Rough figures, taken from calculations and perturbed at random

| Formula | Case | Method | Remark | E$_{bind}$ (S$_\text{O}^{0}$ + N$_\text{i}^{-}$ → (S$_\text{O}$–N$_\text{i}$)$^{-}$, positive = bound) [eV] |
|---|---|---|---|---|
| m-hafnium oxide | sulfur–nitrogen complex (S$_\text{O}$–N$_\text{i}$) | approximate hybrid DFT (HSE06) | S_O–N_i(-1) can rearrange into a lower defect; S_O–N_i can rearrange into a lower defect; N_i can rearrange into a lower defect; a level of S_O–N_i may be missing | 0.44 |